Estimates, from a fitted model

For each compound: ML-estimated total thermal conductivity [W/m·K]; ML-estimated characteristic Debye temperature [K]
Sc0.19Al0.81N | 7.9, 810
V2Sn3O8 (space group P2_1/c) | 3.94, 352
Cs0.4K0.6I | 1.07, 114
MnNiAs | 7.7, 295
NbNiSb | 7.7, 298
Er4Ge3O12 | 4.13, 397
Bi0.7Sb0.3 | 10.1, 139
Cs2HoLiCl6 | 0.73, 195